# Learned estimates of DFT results for real and hypothetical materials

BaMgSe$_2$ in Pmc2$_1$, No. 26; ML-DFT-HSE06; refraction index 2.21
Ta$_5$Mn$_4$Pt in I-4m2, No. 119; ML-DFT-r2SCAN; C$_{abs}$/V of a small sphere in water (700–1350 nm) 3.40 μm²/μm³
Ba4US6 in R-3c; ML-r2SCAN+rVV10; m$_e$* along c 3.6 mₑ
InRh$_2$Te$_3$ in P-3m1, No. 164; ML-r2SCAN+rVV10; largest principal plasma frequency 3.18 eV
VCd$_2$H$_6$Br$_3$ in P1, No. 1; ML-r2SCAN+rVV10 shifted to the HSE06 gap; n at 589 nm 2.08
Y$_2$CuSi$_2$ in R-3m, No. 166; ML-DFT-r2SCAN; stiffness matrix element C$_{33}$ 152 GPa
Sr$_2$Zn$_7$CuMo$_{10}$ in Pmmn, No. 59; ML-DFT-r2SCAN; site magnetic moment (max.) 0.202 Bohr magnetons
Nd$_3$MnSb$_5$ in P6$_3$/mcm, No. 193; ML-r2SCAN+rVV10; bulk-to-shear modulus ratio 2.32